# Surrogate-model predictions for known or invented materials

With ML-r2SCAN + spin-orbit coupling, we obtain for the potassium sodium beryllium hydride KNa7Be4H16 [#12] a spin splitting of the conduction band of 0 meV.